ML-DFT-r2SCAN gives Zr2Ta6BeAl3Pd36 (#164) a bulk modulus B of 201 GPa.
ML-DFT-r2SCAN predicts that V4CoGe (#124) has a bulk modulus B of 183 GPa.